Estimates for ideal, clean interfaces

[ML-predicted r2SCAN+rVV10] P21/m HfS3 (001)/F-43m NbFeSb (110) interface: work of separation W_sep = 1.4 J/m²
[ML-predicted r2SCAN+rVV10] Au (111) coating on PdSi (011) (MnP structure) (remark: this method has passed no lab check, and failed one on pairs that react): work of separation W_sep = 2.4 J/m²
[ML-predicted r2SCAN+rVV10] Pm-3m NbIr3(100) on P63/mmc Zr(0001): work of separation W_sep = 6.3 J/m²
[ML-predicted r2SCAN+rVV10] I4/mmm ZrAl3 (001)/P41212 MgAs4 (100) interface (remark: this method failed a lab check: work of separation): work of separation W_sep = 1.5 J/m²
[ML-predicted r2SCAN+rVV10] Pnma SrHfO3(101) on P4mm PbTiO3(100): work of separation W_sep = 3 J/m²
[ML-predicted r2SCAN+rVV10] R-3c Al2O3(01-12) on C2/m HgCdO2(11-1): work of separation W_sep = 1.8 J/m²
[ML-predicted r2SCAN+rVV10] Fm-3m Co2FeAl (100)/Pnma SrNbO3 (010) interface: work of separation W_sep = 4.1 J/m²
[ML-predicted r2SCAN+rVV10] I41/a BaWO4 (001)/P4/nmm LaCuOS (102) interface: work of separation W_sep = 0.9 J/m²
[ML-predicted r2SCAN+rVV10] P-31m CaSb2O6 (10-12)/I-42m Cu2ZnGeS4 (001) interface: work of separation W_sep = 1 J/m²
[ML-predicted r2SCAN+rVV10] Pm-3m PaIr3 (110)/Pmc21 ScAlN2 (110) [wurtzite (10-10)] interface (remark: this method failed a lab check: work of separation): work of separation W_sep = 3.1 J/m²
[ML-predicted r2SCAN+rVV10] Fm-3m Al (110)/R-3m KDyS2 (10-14) interface (remark: this method failed a lab check: work of separation): work of separation W_sep = 0.8 J/m²
[ML-predicted r2SCAN+rVV10] P63/mmc Ti(0001) on Cmcm Pd3S(111): work of separation W_sep = 4.6 J/m²